crystal; space group; method; G-modulus [GPa]
Nb15SiB16; Cmm2; ML-DFT-r2SCAN; 209